Surrogate-model predictions

Task: estimate the surrogate r2SCAN+rVV10 result for Pt(111) (Fm-3m) with a PdAs<sub>2</sub>(111) (Pa-3) overlayer.
Answer: work per unit area to separate the interface into two free surfaces 3.25 J/m^2

Q: What does surrogate r2SCAN+rVV10 give for CuInSe<sub>2</sub>(101) (I-42d) with a Po(100) (Pm-3m) overlayer (remark: this method failed a lab check: work of separation)?
A: The work per unit area to separate the interface into two free surfaces is 0.47 J/m^2.

Q: What does surrogate r2SCAN+rVV10 give for P63/m Ti3Se4(10-10) on P-6m2 InSe(0001) (remark: this method failed a lab check: work of separation)?
A: The work per unit area to separate the interface into two free surfaces is 0.63 J/m^2.

Task: estimate the surrogate r2SCAN+rVV10 result for Cu<sub>3</sub>VSe<sub>4</sub>(100) (P-43m) with a ZnSb(100) (Pbca) overlayer.
Answer: work per unit area to separate the interface into two free surfaces 0.56 J/m^2

Q: What does surrogate r2SCAN+rVV10 give for RbErS<sub>2</sub>(10-11) (R-3m) with a Co(100) (Fm-3m) overlayer (remark: this method failed a lab check: work of separation)?
A: The work per unit area to separate the interface into two free surfaces is 1.05 J/m^2.

Task: estimate the surrogate r2SCAN+rVV10 result for CoSi(111) (P2<sub>1</sub>3) with a MgAu(100) (Pm-3m) overlayer.
Answer: work per unit area to separate the interface into two free surfaces 2.99 J/m^2

Q: What does surrogate r2SCAN+rVV10 give for LiPd(10-10) (P-6m2) with a V<sub>3</sub>Sb(110) (Pm-3n) overlayer?
A: The work per unit area to separate the interface into two free surfaces is 4.14 J/m^2.

Task: estimate the surrogate r2SCAN+rVV10 result for P4/nmm Ba2OTe(001) on P-3m1 Ge2Sb2Te5(0001).
Answer: work per unit area to separate the interface into two free surfaces 0.36 J/m^2

Task: estimate the surrogate r2SCAN+rVV10 result for Fm-3m LuS(100) on Pnnm CuSe2(101).
Answer: work per unit area to separate the interface into two free surfaces 2.31 J/m^2

Task: estimate the surrogate r2SCAN+rVV10 result for ErAuSn(110) (F-43m) with a Sc<sub>2</sub>O<sub>3</sub>(110) (Ia-3) overlayer.
Answer: work per unit area to separate the interface into two free surfaces 1.74 J/m^2

Task: estimate the surrogate r2SCAN+rVV10 result for TaAs(103) (I4<sub>1</sub>md) with a Ca(100) (Fm-3m) overlayer.
Answer: work per unit area to separate the interface into two free surfaces 1.85 J/m^2

Task: estimate the surrogate r2SCAN+rVV10 result for TlCl(110) (Pm-3m) with a BaF<sub>2</sub>(111) (Fm-3m) overlayer.
Answer: work per unit area to separate the interface into two free surfaces 0.39 J/m^2

Q: What does surrogate r2SCAN+rVV10 give for Ni(111)/W<sub>2</sub>B(101) (CuAl2 structure) (remark: this method has passed no lab check, and failed one on pairs that react)?
A: The reversible work per unit area to separate the interface into two free surfaces is 5.01 J/m^2.

Q: What does surrogate r2SCAN+rVV10 give for Cmcm HfGe2(010) on Cmcm TiSi2(001)?
A: The work per unit area to separate the interface into two free surfaces is 2.49 J/m^2.

Q: What does surrogate r2SCAN+rVV10 give for K<sub>2</sub>UO<sub>4</sub>(001) (I4/mmm) with an OsSb<sub>2</sub>(101) (Pnnm) overlayer?
A: The work per unit area to separate the interface into two free surfaces is 0.4 J/m^2.

Task: estimate the surrogate r2SCAN+rVV10 result for Ir<sub>4</sub>Si<sub>5</sub>(001) (P2<sub>1</sub>/m) with a PdAs<sub>2</sub>(100) (Pa-3) overlayer.
Answer: work per unit area to separate the interface into two free surfaces 2.1 J/m^2